Q: What does ML-r2SCAN+rVV10 give for a hexagonal Hf₅Ge₃(101̄0)/tetragonal Nb₅Si₃(101) junction (remark: this method failed a lab check)?
A: The interfacial work of separation is 4.2 J m⁻².

Q: What does ML-r2SCAN+rVV10 give for Ag(001) deposited on Si-terminated La₂SiO₅(010) (remark: this method failed a lab check)?
A: The interfacial work of separation is 0.7 J m⁻².

Task: estimate the ML-r²SCAN result for Ba₄Cr₄O₁₄Te₂WZn₃ [Pnma, no. 62].
Answer: conduction-band effective mass 4 mₑ

Q: What does ML-r²SCAN give for FeGe₃Mn₃ [Pmma, no. 51]?
A: The predicted band gap E_g is 0.0 eV.

Q: What does ML-r²SCAN give for H₆IrLiSr [F4̄3m, no. 216]?
A: The r2SCAN high-frequency relative permittivity is 3.7.

Task: estimate the ML-r²SCAN result for a Ti₂Pd₃/diamond(001) Schottky junction.
Answer: energy per unit interface area 3.3 J m⁻²

Q: What does ML-r2SCAN+rVV10 give for single-layer Bi₂Te₃ contacted by VSe₂?
A: The unrelaxed work of separation W_sep is 0.3 J m⁻².

Q: What does ML-r2SCAN+rVV10 with HSE06 band edges give for the rhombohedral KLuS₂(101̄4)/NiTe(110) [F4̄3m] heterointerface?
A: The valence band offset E_v(film) − E_v(substrate) is -0.8 eV.